Estimates for ideal, clean interfaces

ML-predicted r2SCAN+rVV10 gives P63/mmc Ti(0001) covered by Pm-3n Nb3Au(100) a W_sep of 4.42 J/m^2. ML-predicted r2SCAN+rVV10 predicts that Pm-3m PrCd(111) covered by Fm-3m LaMg3(111) has a W_sep of 2.11 J/m^2. ML-predicted r2SCAN+rVV10 predicts that P-6m2 InSe(0001) covered by Cccm SrGa2Te4(110) has a W_sep of 0.17 J/m^2. ML-predicted r2SCAN+rVV10 predicts that Pm-3m FeRh(100) covered by I41/amd MoB(001) has a W_sep of 5.24 J/m^2. ML-predicted r2SCAN+rVV10 gives P2/c MgWO4(110) covered by Pnma ScAlO3(100) a W_sep of 1.58 J/m^2. ML-predicted r2SCAN+rVV10 gives P21/c LaVO4(010) covered by P63/mmc NiSb(0001) (remark: this method failed a lab check: work of separation) a W_sep of 1.23 J/m^2. ML-predicted r2SCAN+rVV10 predicts that Pm-3m BaMoO3(111) on R-3m B(10-11) (remark: this method failed a lab check: work of separation) has a W_sep of 3.27 J/m^2. ML-predicted r2SCAN+rVV10 gives I41/amd YSi2(101) covered by P63/mmc Zn(0001) a W_sep of 1.68 J/m^2. ML-predicted r2SCAN+rVV10 predicts that the interface between Ni(111) and Co2Si-type Ni2Si(101) (remark: this method has passed no lab check, and failed one on pairs that react) has a W_sep of 4.28 J/m^2. ML-predicted r2SCAN+rVV10 gives I-42m Ag2BaGeS4(110) covered by R-3c Al2O3(0001) a W_sep of 0.91 J/m^2. ML-predicted r2SCAN+rVV10 gives I4/mmm Ca4Bi2O(001) covered by Fm-3m TaN(100) (remark: this method failed a lab check: work of separation) a W_sep of 0.97 J/m^2. ML-predicted r2SCAN+rVV10 gives P-3m1 SrZn2As2(10-11) covered by Cmcm ZrSi(111) (remark: this method failed a lab check: work of separation) a W_sep of 0.98 J/m^2.